C₅H₆AgN₃O₂ in Fdd2 | ML-r2SCAN meta-GGA | average electron effective mass 4.6 m_0
CuGa₂ in contact with CdZnTe₂(001) | ML-r²SCAN with HSE06 band edges (remark: this method failed a lab check) | Φ_Bn 0.60 eV